Learned estimates of DFT results for real and hypothetical materials

formula	symmetry	functional	splitting between the lowest and second-lowest conduction bands [eV]
LiTlSnS2	#12	ML-r2SCAN+rVV10	0.69
LaNb7S19	#150	ML-r2SCAN	0.03
SrCa3S4	P63/mmc	ML-r2SCAN+rVV10	0.05
K4AuICl2	#10	ML-r2SCAN+rVV10	0.72
TaNb3As4O20	#6	ML-r2SCAN	0.06
BeH2PSe2	#119	ML-r2SCAN+rVV10	0.44
In3MgBr5	#140	ML-r2SCAN+rVV10	0.25
CaGe3O4	#6	ML-r2SCAN+rVV10	0.47
Sr3CaI4Br4	#1	ML-r2SCAN+rVV10	0.19
C26H30Se8O6S2	#2	ML-r2SCAN+rVV10	0.40
Cs2Sr3CaBr2Cl8	#139	ML-r2SCAN+rVV10	0.20
TlCuZrTe2Se	#63	ML-r2SCAN+rVV10	0.06
LiB2PN4	I-42m	ML-r2SCAN	1.75
AgFO2	Cm	ML-r2SCAN	1.32
CsTlGa2Cl8	#194	ML-r2SCAN+rVV10	0.11
BaAu2O4	I41/a	ML-r2SCAN	0.20
La2ZnS4	#11	ML-r2SCAN	0.95
LiRbHfCl6	#163	ML-r2SCAN	0.00
C3H8Cl2O6Ca	#19	ML-r2SCAN+rVV10	0.00
RaGa2GeSe6	#1	ML-r2SCAN+rVV10	0.36
PtSe2I6	#2	ML-r2SCAN+rVV10	0.22
Na2CoCuH6	#164	ML-r2SCAN	1.08
RbFr2OI	#14	ML-r2SCAN+rVV10	1.06
C7H5NO3S	#14	ML-r2SCAN	0.00
C15H12N4	#2	ML-r2SCAN+rVV10	0.08
CaTeO3	P21/c	ML-r2SCAN	0.02
SrSnP2	#15	ML-r2SCAN	0.03
AcHAt2	#194	ML-r2SCAN+rVV10	0.14
KHg(SeCN)3	#11	ML-r2SCAN	0.18
ZnSnSb2	#122	ML-r2SCAN	0.37
C4H12Cl4Se2Po	#14	ML-r2SCAN+rVV10	0.00
TlLi2BrCl2	Cmcm	ML-r2SCAN+rVV10	0.45